Estimates, from a fitted model

# ML-estimated shear modulus [GPa]; ML-estimated heat of formation [eV atom⁻¹]; ML-estimated volume per atom [Å³]
PrSbPt | 41.4 -1.24 24
Mg0.95Co0.05O2H2 | 37.1 -1.86 8.1
NbCl4.95F0.05 | 7.3 -1.39 27
Mg0.15Cd0.85Pd | 40.3 -0.50 16.6
Zn0.74Fe0.1656Mn0.0144Mg0.08Al1.99O4 | 103 -3.06 9.6
Ti0.48Al0.52O1.9009 | 86 -3.29 10.8
FAu2 (space group P63/mmc) | 16.3 -0.40 16.1
MnGaFe (space group P63/mmc) | 60 -0.18 13.2
Zr3GeC2 | 116 -1.02 15.0
Si0.92As0.08 | 59 -0.06 20
CaTi2FeO6 | 88 -3.01 10.8
C0.99B0.01 | 494 -0.02 5.8
Cu6Al5 | 59 -0.22 13.6
Rb4Mn2GeF12 | 24.2 -3.02 15.9
Cl0.8Co5.688Mn0.632W0.88 | 81 -0.15 12.4
Ag6Sn5 | 19.6 -0.03 21
SnBMo | 100 -0.23 14.4
Br2O5 | 11.4 0.03 15.9
Sr5Cl6O26 | 16.7 -1.09 13.8
ReBr4 | 7.8 -0.47 29
RbZr3AlO8 (space group P-1) | 56 -3.51 14.3
Na0.8Al0.98Si1.2Ga0.014 | 22.3 -0.14 21
KFe1.91Co0.09As2 | 22.8 -0.36 20
Ni1.8In0.8Al0.2 | 53 -0.24 13.4
ZrTa2ZnFe3Ge8 | 86 -0.33 15.1
FeRhI | 19.3 -0.27 21
Lu0.8Ni6.32W0.792Rh0.088 | 82 -0.21 12.5
Nb6AuSiC4 | 115 -0.56 13.1
MoCl6 | 6.8 -0.88 26
Cu2Al0.05Ge0.95Se3 | 22.7 -0.31 22
HoCrSi (space group P4/nmm) | 56 -0.58 18.6
TaNbV | 48.9 -0.06 16.8